formula & space group & functional & effective hole mass parallel to the ab plane [mₑ] \\
\hline
PbCu$_{2}$F$_{6}$ & P$\bar{3}$ & ML-r2SCAN+U & 9.5 \\
SrGd2PtO5 & P4/mbm & ML-r²SCAN & 3.4 \\
In$_{6}$Ca$_{2}$RaO$_{12}$ & P$\bar{6}$ & ML-r²SCAN & 7.9 \\
Tl7Se10 & R32 & ML-r2SCAN+rVV10 & 4.0 \\
Eu2IClF2 & P4mm & ML-r2SCAN+rVV10 & 30.2 \\
InMn$_{2}$MoO$_{6}$ & R3 & ML-r2SCAN+U & 4.3 \\
cesium sulfide & P6$_{3}$/mmc & ML-r2SCAN+rVV10 & 1.96 \\
SnCdK$_{2}$O$_{4}$ & I$\bar{4}$ & ML-r²SCAN & 3.9 \\
AlBe$_{2}$CN & R3m & ML-r²SCAN & 0.44 \\
Zn3SnBr8 & R-3m & ML-r2SCAN+rVV10 & 1.63 \\
BiCuTeS$_{6}$ & P$\bar{3}$1c & ML-r²SCAN & 1.41 \\
Mg$_{2}$CaBr$_{6}$ & P$\bar{3}$1m & ML-r2SCAN+U & 3.6 \\
Al$_{2}$SnCsI$_{8}$ & R$\bar{3}$ & ML-r2SCAN+rVV10 & 4.5 \\
MgSr$_{3}$GeN$_{4}$ & P$\bar{3}$1c & ML-r²SCAN & 2.46 \\
Gd$_{3}$FeGeBi$_{5}$S$_{14}$ & P6$_{3}$ & ML-r²SCAN & 10.7 \\
Ru$_{2}$HoBa$_{3}$O$_{9}$ & P6$_{3}$/mmc & ML-r²SCAN & 5.0 \\
Sc$_{2}$GaCsCl$_{8}$ & R$\bar{3}$ & ML-r2SCAN+rVV10 & 4.3 \\
SrLi2S2 & P-3m1 & ML-r2SCAN+rVV10 & 1.23 \\
sodium oxide & R$\bar{3}$m & ML-r2SCAN+rVV10 & 4.4 \\
glaserite-type V$_{2}$YK$_{3}$O$_{8}$ & - & ML-r²SCAN & 4.2 \\
cobalt metagermanate & R$\bar{3}$ & ML-r2SCAN+U & 9.7 \\
UNa$_{2}$Cs$_{3}$Cl$_{9}$ & P$\bar{3}$m1 & ML-r2SCAN+U & 13.5 \\
CsFr$_{2}$Br$_{3}$ & P$\bar{3}$m1 & ML-r2SCAN+rVV10 & 5.1 \\
DySiTe$_{3}$ & R$\bar{3}$ & ML-r2SCAN+rVV10 & 1.02 \\
Ba$_{3}$Te$_{2}$Se & P$\bar{3}$m1 & ML-r2SCAN+rVV10 & 0.69 \\
sodium metavanadate & P4/mbm & ML-r²SCAN & 4.1 \\
Ba2BrF2H & P4mm, #99 & ML-r2SCAN+rVV10 & 3.7 \\
RbPaV2O8 & P-3m1 & ML-r²SCAN & 2.65 \\
PaHPo$_{2}$ & R3m & ML-r2SCAN+rVV10 & 1.04 \\
KBPaBr$_{6}$ & P$\bar{3}$1c & ML-r2SCAN+rVV10 & 48 \\
Na2BaMg(PO4)2 & P-3 & ML-r²SCAN & 6.7 \\
Fr2RbZrOF5 & I4mm & ML-r²SCAN & 7.8 \\